44MgO–19Al2O3–32.1SiO2–4.8TiO2 glass (mol%) by ML-r2SCAN+rVV10 (remark: a learned potential made the glass) -> mass density ρ_m 2.91 g/cm3
S33Ge25Se42 glass by ML-r2SCAN+rVV10 (remark: a learned potential made the glass) -> mass density ρ_m 3.41 g/cm3
68.2ZnO–13.6Bi2O3–18.2SnO2 glass (mol%) by ML-r2SCAN+rVV10 (remark: a learned potential made the glass) -> mass density ρ_m 6.81 g/cm3
Co52B39Fe5Hf4 glass by ML-r²SCAN (remark: a learned potential made the glass) -> mass density ρ_m 8.28 g/cm3
amorphous Fe73Zr17B10 by ML-r²SCAN (remark: a learned potential made the glass) -> mass density ρ_m 7.30 g/cm3
amorphous S53Si33Mg14 oxide by ML-r2SCAN+rVV10 (remark: a learned potential made the glass) -> mass density ρ_m 2.62 g/cm3
amorphous Si69La21B5Mg5 oxide by ML-r2SCAN+rVV10 (remark: a learned potential made the glass) -> mass density ρ_m 3.32 g/cm3
As24Te76 glass by ML-r2SCAN+rVV10 (remark: a learned potential made the glass) -> mass density ρ_m 5.54 g/cm3
Ge35As5Ga55S5 glass by ML-r2SCAN+rVV10 (remark: a learned potential made the glass) -> mass density ρ_m 5.28 g/cm3
Fe49B29Co10Pb12 glass by ML-r²SCAN (remark: a learned potential made the glass) -> mass density ρ_m 8.14 g/cm3
73.4ZnO–22.2Li2O–4.4Ga2O3 glass (mol%) by ML-r2SCAN+rVV10 (remark: a learned potential made the glass) -> mass density ρ_m 4.61 g/cm3
77.2SnO2–17Ga2O3–5.8GeO2 glass (mol%) by ML-r2SCAN+rVV10 (remark: a learned potential made the glass) -> mass density ρ_m 6.20 g/cm3
Ge20Te60Se20 glass by ML-r2SCAN+rVV10 (remark: a learned potential made the glass) -> mass density ρ_m 5.16 g/cm3
Hf0.71Al0.29O0.672N0.789 glass by ML-r2SCAN+rVV10 (remark: a learned potential made the glass) -> mass density ρ_m 8.55 g/cm3
Ni43Cu30Ta6Co21 glass by ML-r²SCAN (remark: a learned potential made the glass) -> mass density ρ_m 9.84 g/cm3
amorphous W69Pd17B14 oxynitride with 60% N by ML-r2SCAN+rVV10 (remark: a learned potential made the glass) -> mass density ρ_m 7.65 g/cm3
Si0.53B0.37Ca0.1O1.247N0.312 glass by ML-r2SCAN+rVV10 (remark: a learned potential made the glass) -> mass density ρ_m 2.33 g/cm3
80.2Ta2O5–10.8BaO–9ZrO2 glass (mol%) by ML-r2SCAN+rVV10 (remark: a learned potential made the glass) -> mass density ρ_m 7.36 g/cm3
Hf27As10S63 glass by ML-r2SCAN+rVV10 (remark: a learned potential made the glass) -> mass density ρ_m 6.08 g/cm3
55Nb2O5–45ZrO2 glass (mol%) by ML-r2SCAN+rVV10 (remark: a learned potential made the glass) -> mass density ρ_m 4.63 g/cm3
amorphous Sb31S69 by ML-r2SCAN+rVV10 (remark: a learned potential made the glass) -> mass density ρ_m 3.68 g/cm3
Zr15Cu32Mo30N23 glass by ML-r²SCAN (remark: a learned potential made the glass) -> mass density ρ_m 8.13 g/cm3
46WO3–30ZnO–24SnO2 glass (mol%) by ML-r2SCAN+rVV10 (remark: a learned potential made the glass) -> mass density ρ_m 6.16 g/cm3
Si0.43Al0.32Ba0.25O0.636N0.636 glass by ML-r2SCAN+rVV10 (remark: a learned potential made the glass) -> mass density ρ_m 3.79 g/cm3